Predictions of a model fitted to DFT for materials that may not exist (not calculations):

Cu(001) on CaCO3(10−14) (calcite structure); ML-r²SCAN+rVV10 with HSE06 band edges; n-type barrier height: 3.5 eV
RhAgS₂(011̄2) slab (space group R3m), from the bulk band edges; ML-HSE06; IP: 6.1 eV